{"formula": "IrY on ZrO2", "xc": "ML-DFT (r2SCAN)", "remark": "a learned potential made the glass", "unrelaxed work of separation [J/m²]": 3.6}
{"formula": "rhombohedral BaTiO3(11-20)/SrS2(112), fit 2", "xc": "ML-r2SCAN+rVV10 with HSE06 band edges", "valence offset (film less substrate) [eV]": -2.8}
{"formula": "LaCuOS(001) on top of hexagonal MoTe2(0001)", "xc": "ML-r2SCAN+rVV10", "remark": "this method failed a lab check", "work of separation [J/m²]": 0.7}
{"formula": "NbZr6N4(010) surface", "sg": "Cmcm", "xc": "ML-DFT (r2SCAN)", "surface energy [J/m2]": 2.1}